rhombohedral TeO$_3$(0001) with a hexagonal MoN(11$\bar{2}$0) overlayer by ML-r2SCAN+rVV10 (remark: this method failed a lab check) -> ideal work of separation 4.68 J/m²